Estimates, from a fitted model

# ML-estimated highest Γ-point phonon frequency [wavenumbers]
barium tin chloride Ba3SnCl2: 140
calcium samarium tungsten oxide CaSm6WO13: 750
SiTiYb: 330
potassium nitride KN8: 2200
InP0.62Sb0.38: 310
barium beryllium strontium arsenide BaBeSrAs2: 500
CoS5Se2 [#2]: 480
ruthenium gallium oxide Ru2Ga4O9: 770